{"compound": "PdNi3Si4", "space_group": "P21/m", "system": "neutral V_Pd, Pd-rich conditions", "method": "ML-DFT (r2SCAN)", "change in total magnetic moment [μB]": 0.00}
{"compound": "La2GeTe4", "space_group": "R-3m", "system": "neutral V_Te, Te-rich conditions", "method": "ML-r2SCAN+rVV10", "change in total magnetic moment [μB]": 0.00}
{"compound": "Y2W3O12", "space_group": "R-3c", "system": "neutral V_W, W-rich conditions", "method": "ML-DFT (r2SCAN)", "change in total magnetic moment [μB]": 0.44}
{"compound": "GaV2O", "space_group": "P63/mmc", "system": "neutral v_O, O-rich conditions", "method": "ML-DFT (r2SCAN)", "change in total magnetic moment [μB]": 0.01}
{"compound": "CuScO5P", "space_group": "Pnma", "system": "neutral V_O, O-rich conditions", "method": "ML-DFT (r2SCAN)", "change in total magnetic moment [μB]": 0.01}
{"compound": "Ta5Ge3", "space_group": "I4/mcm", "system": "neutral V_Ge, Ge-rich conditions", "method": "ML-DFT (r2SCAN)", "change in total magnetic moment [μB]": 0.00}
{"compound": "FeYO3", "space_group": "P21/c", "system": "neutral V_Fe, Fe-rich conditions", "method": "ML-r2SCAN+U", "change in total magnetic moment [μB]": 3.00}
{"compound": "Pt2Fe", "space_group": "Pnma", "system": "neutral V_Fe, Fe-rich conditions", "method": "ML-DFT (r2SCAN)", "change in total magnetic moment [μB]": -4.09}
{"compound": "NiGaSi", "space_group": "P4/nmm", "system": "neutral Ni vacancy, Ni-rich", "method": "ML-DFT (r2SCAN)", "change in total magnetic moment [μB]": 0.00}
{"compound": "Sr5NiN5", "space_group": "C2/m", "system": "neutral N vacancy, N-rich", "method": "ML-r2SCAN+rVV10", "change in total magnetic moment [μB]": 1.05}
{"compound": "CuFr6Si2O8", "space_group": "P-1", "system": "neutral V_Si, Si-rich conditions", "method": "ML-DFT (r2SCAN)", "change in total magnetic moment [μB]": 0.06}
{"compound": "Nb2O5", "space_group": "C2/c", "system": "neutral V_Nb, Nb-rich conditions", "method": "ML-DFT (r2SCAN)", "change in total magnetic moment [μB]": 1.03}